In place of calculations or measurements, all entries below give a machine-learned model's estimate of what the named method would yield. Some random noise has been added.

In the case of the Ga_Si substitutional defect at the boundary between Si(111) and a film of Gd5Si3 (relaxed from COD 1533596) (remark: an idealized interface), the interface segregation energy (lowest-energy interface site minus semiconductor bulk site) from ML-predicted r2SCAN is -1.0 eV.
Evaluating the minimum segregation energy (interface minus semiconductor interior, at the most favourable site) for an extra vanadium atom between lattice sites sitting between the NbCr2 (relaxed from COD 1524739) film and the Si(111) surface (remark: an idealized interface) with ML-predicted r2SCAN gives about -2.9 eV.
The short answer is that the ML-predicted r2SCAN segregation energy per atom (most stable interface position minus a position inside the semiconductor) for interstitial Cr at the interface of Ge(001) with an overlayer of Ag3Sn (relaxed from COD 9011118) (remark: an idealized interface) is about -1.64 eV.
Using ML-predicted r2SCAN, we find that the energy of segregation (dopant at the optimal interface site minus dopant in the semiconductor) for a single Li interstitial at the RhSn2/Si(001) interface (remark: an idealized interface) is -0.7 eV.
The ML-predicted r2SCAN best-site segregation energy (interface minus semiconductor interior) for an interface between PdGe and Si(001) containing a substitutional S atom (remark: an idealized interface) is -2.20 eV.
With the ML-predicted r2SCAN functional, the minimum segregation energy (interface minus semiconductor interior, at the most favourable site) for one S atom in an interstitial position at an interface site in the YGa6/SiGe(110) stack (remark: an idealized interface) works out to about -3.6 eV.
Modelling the amorphous B0.9Hf0.1O1.55/Si(001) interface with Al substituting for Si (remark: an idealized interface; a learned potential made the glass) with ML-predicted r2SCAN, one finds that the segregation energy (dopant energy at the best interface site minus that inside the semiconductor) is -0.99 eV.
If you need the segregation energy (final minus initial energy as the dopant leaves the semiconductor interior for the best interface site) for interstitial H at the interface of Ge(001) with an overlayer of Sr (remark: an idealized interface), ML-predicted r2SCAN gives -1.9 eV.
